Rough figures, taken from calculations and perturbed at random.

Approximate r²SCAN puts the energy on the Ga site in the fifth atomic layer of GaN relative to the main interface site for silicon substituted for aluminum or gallium at the interface between Al₀.₂₅Ga₀.₇₅N and the GaN(0001) substrate (2.85×10¹⁴ cm⁻²) at -0.03 eV.
As for the phosphorus vacancy adjacent to interstitial hydrogen in zinc-blende GaP (F4̄3m) (remark: v_P–H_i can rearrange into a lower defect; v_P can rearrange into a lower defect), the pair binding energy (energy released on pairing) for neutral defects with approximate HSE comes out at about 2.83 eV.
The predicted hole barrier from PbSe into Si₃N₄ for the PbSe(111) (Fm3̄m)/Si₃N₄(101̄0) (P6₃/m) interface, using approximate r²SCAN+rVV10 with HSE06 band edges, is 1.33 eV.
The approximate r²SCAN data give the (3+/2+) charge transition level above the VBM for B on Si's site next to N on O's site in alpha-quartz SiO2 (P3221) (remark: B_Si–N_O(+3) may not be converged; B_Si–N_O(+2) has rearranged away from the named sites; the host may rearrange around B_Si–N_O(+2); the host may rearrange around B_Si–N_O(+3)) as -0.7 eV.
The approximate r²SCAN (VASP, unrelaxed, cells: 4, k points: 2) number for the change in electron Schottky barrier height of sample 2 of the a-Ti₀.₃₃(Si,Ge)0.67/Si₀.₅Ge₀.₅ contact stack with As in place of Ge in the film (site 5, coordination shell of 5 Ti, 1 Ge and 1 Si) is about -0.09 eV.
Result for the InP(110) (F4̄3m)/TeO₃(112̄0) (R3̄c) interface, approximate r²SCAN+rVV10 with HSE06 band edges level, hole barrier from InP into TeO₃: about 2.0 eV.
The approximate r²SCAN (VASP, unrelaxed) segregation energy relative to the bulk for the C-doped a-Ti₀.₅₀Si₀.₅₀/Si contact (wide sample 1, dopant on Si site 1 in plane 1, coordination: 2 Ti + 3 Si) is -0.97 eV.
With approximate r²SCAN, the E_m (3D, upper bound) for interstitial tungsten (Wᵢ) diffusion in zircon-type ZrSiO₄ (I4₁/amd, charge state +2, unpaired electrons: 2) (remark: If the spin changes on the way, to 0 unpaired electrons, the barrier in r2SCAN could be as low as 0.99 eV; If the spin changes on the way, to 0 unpaired electrons, the barrier in HSE06 could be as low as 1.05 eV) is 2.9 eV.
Turning to F on O's site next to W on Hf's site in HfZrO4 (Pc, an ordered alloy) (remark: some electrons of F_O–W_Hf(-2) may be the host's own; some electrons of W_Hf(-3) may be the host's own), the approximate HSE pair binding energy (energy released on pairing) for (F_{O}–W_{Hf})′′ formed from F_{O}• + W_{Hf}′′′ amounts to about 0.83 eV.
Q: What is the approximate HSE pair binding energy (energy released on pairing) for neutral defects for Ge on Ga's site next to a vacancy of Ga in wurtzite GaN (P63mc)? A: 2.73 eV.
The value we adopt for the approximate r²SCAN E_b(sol–vac) (attraction positive) of diffusion of gold-site magnesium via gold vacancies in fcc Au (Fm3̄m) is about 0.1 eV.
Density functional theory with approximate HSE puts the interface segregation energy E_seg with respect to bulk Si for interstitial sodium at the interface of germanium grown on (110)-oriented silicon (1.59×10¹⁴ cm⁻²) at -0.41 eV.
The pair binding energy (energy released on pairing) for E_F at midgap for substitutional gallium on the aluminum site adjacent to interstitial hydrogen in α-Al₂O₃ (R3̄c), according to approximate HSE, is about -0.33 eV.
Next is Zn substituting for Ge or Si at the Si/Si₀.₇₅Ge₀.₂₅(001) interface (0.83×10¹⁴ cm⁻²) (remark: the alloy is an ordered stand-in), where approximate r²SCAN puts the interface segregation energy E_seg with respect to bulk Si at about -0.15 eV.
The (5+/4+) charge transition level below the CBM for substitutional carbon on the nitrogen site adjacent to the aluminum vacancy in w-AlN (remark: C_N–v_Al(+5) can rearrange into a lower defect; C_N–v_Al(+5) may not be converged; C_N–v_Al(+4) can rearrange into a lower defect; C_N–v_Al(+4) may not be converged; C_N–v_Al can rearrange into a lower defect), according to approximate HSE, is about 5.49 eV.
What does approximate r²SCAN give for the (0/1−) charge transition level above the VBM of the nitrogen vacancy in zinc-blende BN (remark: v_N can rearrange into a lower defect)? about 4.35 eV.
